Estimates, from a fitted model

For each compound: ML-estimated θ_D [K]; ML-estimated formation enthalpy [eV per atom]; ML-estimated fusion temperature [kelvins]; ML-estimated hardness [GPa]; ML-estimated elastic modulus E [GPa]
Ag4ScSi8, 390, -0.08, 1173, 6.1, 134
Pt2Sr3S7, 250, -1.32, 1351, 2.84, 64
Zr2CeS3 [P6/mmm], 340, -1.91, 2233, 5.2, 141
Li2Zr2Sb2S, 290, -1.12, 1584, 3.83, 102
Fe4ScLu, 350, -0.23, 1579, 6.3, 147
PrLiTe2, 200, -1.50, 1516, 1.60, 49.1
Cd2BaSe3, 190, -1.26, 1359, 1.23, 48.6
Cu2Zn3La, 300, -0.28, 1130, 4.76, 97
Bi2Cu2YbSe2O4, 230, -1.42, 1244, 2.72, 85
Os5Ce2C3, 300, -0.29, 2226, 11.5, 236
Ag2CdCl4 [I-4], 130, -0.95, 623, 0.359, 17.5
FePdBi2, 170, -0.10, 938, 2.29, 75
Ni3MgN, 340, -0.30, 1372, 6.2, 177
Pb0.2Ba0.8Se0.4Te0.6, 170, -1.74, 1617, 1.57, 51
LaIrO [F-43m], 250, -2.04, 2178, 7.6, 150
Ge2HoRu2 [I4/mmm], 290, -0.67, 1982, 4.96, 154
Mo5P0.6B2.4, 500, -0.40, 2447, 18.2, 376
InSn2Nb5, 300, -0.23, 1901, 6.2, 184
Si1.6As0.4Pd, 340, -0.35, 1158, 7.6, 141
Re7Te3, 190, 0.11, 1975, 4.89, 96
Tl8GeO6, 130, -0.86, 799, 1.54, 30.5
Ho11Sb9Pd4, 230, -1.16, 1911, 3.61, 104
SrCu2As1.92Sb0.08, 250, -0.59, 1287, 2.26, 77
Ba3GeO5 [P4/ncc], 300, -2.84, 1963, 5.0, 89
BaCaYO4, 410, -3.33, 2059, 5.7, 136
Ti0.83V0.17, 330, 0.01, 1589, 2.45, 106
Sr8Ga34.34Si11.66, 290, -0.30, 853, 4.33, 75
K6P1.55Nb2.45S25, 220, -0.80, 775, 1.21, 24.0
Fe2SrSb2, 210, -0.42, 1427, 2.60, 64
Ta2PrSi2, 340, -0.64, 2377, 9.0, 212
Ho2.43RhMg2.57, 230, -0.40, 1115, 2.65, 66
In4Rh2Mn5, 270, -0.25, 1298, 3.85, 118